Learned estimates of DFT results:

With ML-r2SCAN meta-GGA, we obtain for Fr2NaAlF6 [R-3m] a valence-band hole effective mass of 15.6 m_0.

Calculations on a-Si₀.₅₈Al₀.₃₁Zn₀.₁₁OxNy (N/(N+O) = 0.58) with ML-r²SCAN+rVV10 (remark: a learned potential made the glass) yield a formation energy per atom of -1.81 eV per atom.

With ML-r²SCAN on a learned potential's paths, we obtain for migration of the Rh interstitial in Mg₂Rh₅GeB₂ [P4/mbm] (path: the easiest) a migration barrier Em of 0.18 eV.

Calculations on Ca₂AlCr₂InS₈ [Imma] with ML-r²SCANh yield an estimated band-gap energy of 2.24 eV.

With ML-HSE06 hybrid DFT, we obtain for the Ta₃Co₄PO₁₆ (100) surface [C2/m] (from the bulk band edges) an ionization energy of 8.26 eV.

With ML-r²SCAN+rVV10, we obtain for a two-layer LaSBr slab (remark: this method failed a lab check) a W_sep of 0.275 J/m².

Calculations on the junction between InAs₀.₁₂₅P₀.₇₅Sb₀.₁₂₅ and Mg₀.₆₈₇₅Zn₀.₃₁₂₅Se grown on Ge(110) with ML-HSE06 + SOC (remark: this method failed a lab check) yield a valence band discontinuity ΔEv (positive if higher in InAs₀.₁₂₅P₀.₇₅Sb₀.₁₂₅) of 1.68 eV.

With ML-r²SCAN+rVV10 with HSE06 band edges, we obtain for a film of rhombohedral Cs₂O(0001) on cubic CaO(100) a valence band discontinuity ΔEv (positive if higher in Cs₂O) of 2.88 eV.

Calculations on Ni₃AuN [Pm3̄m] with ML-DFT (PBEsol) yield a shear modulus μ of 74 GPa.

Calculations on olivine-type Mg₂GeS₄ with ML-r²SCAN+rVV10 yield an electron effective mass of 0.67 m_0.

With ML-r²SCAN+rVV10 with HSE06 band edges, we obtain for a L10 NbIr(101) contact to rhombohedral CaSnF₆(011̄2) (remark: this method failed a lab check) an n-type Schottky barrier height of 1.03 eV.

Calculations on Hf₃Zr₂Ga₃ [P6₃/mcm] with ML-r2SCAN meta-GGA yield a bulk elastic modulus of 120 GPa.